# Neural-network predictions for possibly hypothetical materials (not simulated directly)

With ML-r2SCAN+rVV10 with HSE06 band edges, we obtain for rock salt-structured NaCl(001) covered by La(001) a Schottky barrier height for electrons of 1.27 eV.